Estimates for ideal, clean interfaces

We ran ML-r2SCAN+rVV10 on P6222 NbGe2(0001) on P-6m2 GaSe(0001) (remark: this method failed a lab check: work of separation) and found that its work of separation is 0.6 J/m².
We ran ML-r2SCAN+rVV10 on RuAl(110) in contact with Mo-terminated A15-type Mo3Si(110) (remark: this method has passed no lab check, and failed one on pairs that react) and found that its work of separation is 4.39 J/m².
When Ca(111) on YPO4(100) (zircon structure) is calculated with ML-r2SCAN+rVV10 (remark: this method failed a lab check: a work of adhesion's change between two substrates), the work of separation is 1.06 J/m².
We ran ML-r2SCAN+rVV10 on P42/mnm CrO2(101) on P63mc GaN(10-10) (remark: this method failed a lab check: work of separation) and found that its work of separation is 1.6 J/m².
When Ag(001) in contact with N-terminated antiperovskite-type Ti3AlN(001) is calculated with ML-r2SCAN+rVV10 (remark: this method has passed no lab check, and failed one on pairs that react), the work of separation is 1.89 J/m².
When P21/m ZrTe3(001) on Fd-3m ZnFe2O4(100) is calculated with ML-r2SCAN+rVV10 (remark: this method failed a lab check: work of separation), the work of separation is 0.52 J/m².
When Rh(111) in contact with fluorite-type CeO2(110) is calculated with ML-r2SCAN+rVV10 (remark: this method failed a lab check: a work of adhesion's change between two substrates), the work of separation is 1.64 J/m².
We ran ML-r2SCAN+rVV10 on I-4m2 KGa3(112) on I4/mmm K2UO4(001) and found that its work of separation is 0.51 J/m².
We ran ML-r2SCAN+rVV10 on I4/m Ti4O5(001) on F-43m YNiSb(110) (remark: this method failed a lab check: work of separation) and found that its work of separation is 1.95 J/m².
When fcc Cu(110)/orthorhombic YGe3(001) is calculated with ML-r2SCAN+rVV10, the work of separation is 2.47 J/m².
We ran ML-r2SCAN+rVV10 on Y(0001) in contact with Pd-terminated delafossite-type PdCoO2(0001) (remark: this method has passed no lab check, and failed one on pairs that react) and found that its work of separation is 4.99 J/m².
When Im-3m Mo(110) on Fm-3m TaC(100) is calculated with ML-r2SCAN+rVV10, the work of separation is 3.77 J/m².